Machine-learning estimates, not calculations

ML-estimated r2SCAN+rVV10 predicts that tetragonal YSi2(001) on B2 NdCd(111) has a W_sep of 2.15 J m-2.
ML-estimated r2SCAN+rVV10 gives orthorhombic HfSi(210) on cubic LaSn3(110) a W_sep of 1.57 J m-2.
ML-estimated r2SCAN+rVV10 gives body-centered cubic K(100) on trigonal Ti2O(01-11) a W_sep of 0.58 J m-2.
ML-estimated r2SCAN+rVV10 gives β-Co(110) on orthorhombic Sr3GeO(100) (remark: this method failed a lab check: work of separation) a W_sep of 1.57 J m-2.
ML-estimated r2SCAN+rVV10 predicts that hexagonal SrAg5(10-10) on rhombohedral Al4C3(0001) (remark: this method failed a lab check: work of separation) has a W_sep of 1.03 J m-2.
ML-estimated r2SCAN+rVV10 gives trigonal Zr5Te6(11-20) on cubic V3Sb(110) a W_sep of 3.27 J m-2.
ML-estimated r2SCAN+rVV10 gives R-3m Ti5Al2C3(0001) on Pna21 MgGeN2(010) (remark: this method failed a lab check: work of separation) a W_sep of 3.12 J m-2.
ML-estimated r2SCAN+rVV10 predicts that monoclinic Hf2Te(001) on rhombohedral Sr3P2O8(01-12) (remark: this method failed a lab check: work of separation) has a W_sep of 1.14 J m-2.
ML-estimated r2SCAN+rVV10 gives tetragonal Hf3Ge(110) on cubic CdF2(110) (remark: this method failed a lab check: work of separation) a W_sep of 3.7 J m-2.
ML-estimated r2SCAN+rVV10 gives monoclinic ZrTe3(10-1) on CsCl-type YAg(100) a W_sep of 2.83 J m-2.
ML-estimated r2SCAN+rVV10 gives monoclinic Ni3Sn4(100) on orthorhombic ZrGe2(010) a W_sep of 2.9 J m-2.
ML-estimated r2SCAN+rVV10 predicts that InSe(0001) [P6_3/mmc] on hexagonal K3As(10-10) has a W_sep of 0.31 J m-2.
ML-estimated r2SCAN+rVV10 gives hexagonal V2AlC(0001) on TiSi2(021) [Cmcm] a W_sep of 4.41 J m-2.
ML-estimated r2SCAN+rVV10 gives cubic KCl(100) on cubic BaO(100) a W_sep of 0.26 J m-2.
ML-estimated r2SCAN+rVV10 gives monoclinic TaS3(10-1) on thortveitite-type Lu2Si2O7(110) (remark: this method failed a lab check: work of separation) a W_sep of 0.38 J m-2.
ML-estimated r2SCAN+rVV10 gives Fm-3m HfB12(110) on Pnma GeS(001) (remark: this method failed a lab check: work of separation) a W_sep of 1.33 J m-2.